Machine-learning estimates (not first-principles results):

Formula & Space group & Functional & Estimated electronic band gap [eV] \\
\hline
Lu$_{3}$MgCr$_{6}$Ir$_{3}$Au$_{9}$ & P-3m1 & ML-r2SCAN meta-GGA & 0.00 \\